Machine-learning estimates

We ran ML-r2SCAN+rVV10 with HSE06 band edges on the monoclinic ZnSiO3(100)/rhombohedral YOF(0001) heterojunction and found that its valence-band offset (ZnSiO3 minus YOF) is -0.09 eV.
When the cubic PbSe(110)/rhombohedral MoS2(0001) heterojunction is calculated with ML-r2SCAN+rVV10 with HSE06 band edges, the valence-band offset (PbSe minus MoS2) is 0.82 eV.
When the orthorhombic Zn2SnO4(101) [spinel (111)]/hexagonal MoS2(0001) heterojunction is calculated with ML-r2SCAN+rVV10 with HSE06 band edges, the valence-band offset (Zn2SnO4 minus MoS2) is -0.11 eV.
When I4/mcm RbN3(100) on R-3m GaGeTe(0001) is calculated with ML-r2SCAN+rVV10 with HSE06 band edges, the valence-band offset (RbN3 minus GaGeTe) is -1.40 eV.
When the rhombohedral CaPtF6(01-12)/rhombohedral Sb2TeSe2(0001) heterojunction is calculated with ML-r2SCAN+rVV10 with HSE06 band edges, the valence-band offset (CaPtF6 minus Sb2TeSe2) is -3.88 eV.
We ran ML-r2SCAN+rVV10 with HSE06 band edges on the cubic Li2Se(110)/hexagonal Al5C3N(0001) heterojunction and found that its valence-band offset (Li2Se minus Al5C3N) is -0.69 eV.
We ran ML-r2SCAN+rVV10 with HSE06 band edges on the hexagonal MoS2(0001)/orthorhombic SrCO3(100) heterojunction and found that its valence-band offset (MoS2 minus SrCO3) is 1.51 eV.
When the rhombohedral LiCoO2(0001)/cubic CsPbCl3(100) heterojunction is calculated with ML-r2SCAN+rVV10 with HSE06 band edges, the valence-band offset (LiCoO2 minus CsPbCl3) is -1.10 eV.
When the pyrochlore Gd2Ti2O7(100)/perovskite YScO3(001) heterojunction is calculated with ML-r2SCAN+rVV10 with HSE06 band edges (remark: 4f levels left out), the valence-band offset (Gd2Ti2O7 minus YScO3) is -0.68 eV.
When the orthorhombic SiSe2(100)/tetragonal BeF2(101) heterojunction is calculated with ML-r2SCAN+rVV10 with HSE06 band edges, the valence-band offset (SiSe2 minus BeF2) is 5.65 eV.
We ran ML-r2SCAN+rVV10 with HSE06 band edges on the monoclinic GeS2(001)/tetragonal PbTiO3(210) heterojunction, lattice match 3 and found that its valence-band offset (GeS2 minus PbTiO3) is -1.37 eV.
We ran ML-r2SCAN+rVV10 with HSE06 band edges on Fm-3m YN(100) on C2/c Nb2O5(001) and found that its valence-band offset (YN minus Nb2O5) is 2.94 eV.
We ran ML-r2SCAN+rVV10 with HSE06 band edges on the orthorhombic AlInN2(010) [wurtzite (10-10)]/β-ZrMo2O8(20-1) heterojunction and found that its valence-band offset (AlInN2 minus ZrMo2O8) is 2.10 eV.
When the orthorhombic CrSBr(001)/rhombohedral TlSbTe2(10-14) heterojunction is calculated with ML-r2SCAN+rVV10 with HSE06 band edges, the valence-band offset (CrSBr minus TlSbTe2) is -1.72 eV.
When the cubic BN(110)/cubic SnTe(100) heterojunction is calculated with ML-r2SCAN+rVV10 with HSE06 band edges, the valence-band offset (BN minus SnTe) is -3.80 eV.
When the cubic CdS(110)/CaSnN2(001) [I-42d] heterojunction, lattice match 2 is calculated with ML-r2SCAN+rVV10 with HSE06 band edges, the valence-band offset (CdS minus CaSnN2) is -0.43 eV.